According to ML-DFT (r2SCAN), ScRh on a Ga<sub>2</sub>AsSb(110) substrate has an interface energy per unit area of 0.37 J/m2.
According to ML-DFT (r2SCAN), Y<sub>2</sub>In on a GaN(000-1) substrate has an interface energy per unit area of -0.28 J/m2.
At the ML-DFT (r2SCAN) level, RuGa on an InGaAs<sub>2</sub>(110) substrate shows an interface energy per unit area of 0.80 J/m2.
At the ML-DFT (r2SCAN) level, BaSi on a Ge(001) substrate shows an interface energy per unit area of -0.23 J/m2.
At the ML-DFT (r2SCAN) level, TiNi<sub>2</sub>Ga on a GaSb(001) substrate shows an interface energy per unit area of 0.86 J/m2.
According to ML-DFT (r2SCAN), Zr<sub>2</sub>Co on a Ge(110) substrate has an interface energy per unit area of -0.53 J/m2.
At the ML-DFT (r2SCAN) level, HfGe on InGaAs2(110) shows an interface energy per unit area of 0.65 J/m2.
At the ML-DFT (r2SCAN) level, HfB<sub>2</sub> on an O-terminated diamond(001) substrate shows an interface energy per unit area of -3.61 J/m2.